These calculated values have been blurred a little, so none is exact

formula & system & method & binding energy (positive if they attract) (Sr_Hf(-2) + Ti_Hf(0) → Sr_Hf–Ti_Hf(-2)) [eV] \\
\hline
ferroelectric orthorhombic HfO2 & Ti–Sr complex (Ti_Hf–Sr_Hf) & approximate HSE06 & 0.06 \\